Approximate values from a learned model for real and hypothetical materials (not simulated directly):

Calculations on non-crystalline Si0.77La0.23O1.89 with ML-r2SCAN meta-GGA (remark: a learned potential made the glass) yield an E_form of -3.10 eV/atom.
Calculations on Er on β-Ga2O3(100) with ML-r2SCAN with HSE06 band edges (remark: this method failed a lab check; 4f levels left out) yield a Schottky barrier Φn of 0.06 eV.
Calculations on praseodymium cobalt silicide (PrCo9Si4) in I4/mcm, No. 140 with ML-r2SCAN meta-GGA yield a bare plasma frequency ωpl of 2.30 eV.
With ML-HSE06 + spin-orbit coupling, we obtain for the In0.875Ga0.125As0.625P0.375/GaAs heterojunction on In0.375Al0.625As(001) (remark: this method failed a lab check) a conduction band offset of the second layer with respect to the first layer of 0.26 eV.
With ML-r2SCAN+rVV10, we obtain for Cu2MgSiSe4(010) surface in Pmn2_1, No. 31 a VBM depth below vacuum of 5.15 eV.
With ML-r2SCAN on a learned potential's paths, we obtain for interstitial Sn diffusion in Sc3Au4Sn4 intermetallic in Immm, No. 71 (path: the easiest) a diffusion energy barrier of 0.41 eV.
With an ML model of the study of adsorption in HSE06+D4 (starting from r2SCAN's structures), we obtain for the (201) surface of ScPt2Ru in Cmcm a F adsorption energy (HSE06+D4) of -1.61 eV.
Calculations on sodium rhenium nitride (Na5ReN4) in Pmmn, No. 59 (at 300 K) with ML-r2SCAN meta-GGA yield an isotope-pure lattice thermal conductivity (LTC) of 3.3 W m⁻¹ K⁻¹.